# Output of a DFT surrogate for real and hypothetical materials

## bilayer PdSeS
ML-r2SCAN+rVV10 results
remark: this method failed a lab check
interlayer separation energy: 0.41 J m⁻²

## orthorhombic MoTl2O4 in #18
ML-r2SCAN results
high-frequency relative permittivity: 4.3

## tetragonal Sn2Re2Mn3 in #139
ML-r2SCAN results
estimated E_gap: 0.0 eV

## rhombohedral Au6AgBa2Si in #166
ML-r2SCAN results
shear modulus: 18 GPa

## (331) cubic ZnRhSc4 surface in #216
ML-r2SCAN results
surface energy: 1.5 J m⁻²

## tetragonal Lu10SiSnPd4 in #123
ML-r2SCAN results
compression modulus: 78 GPa

## tetragonal AlNi17Pt9 in #129
ML-r2SCAN results
shear modulus: 94 GPa

## amorphous Ge26Sb12P30Te32
ML-r2SCAN+rVV10 results
remark: a learned potential made the glass
E: 31 GPa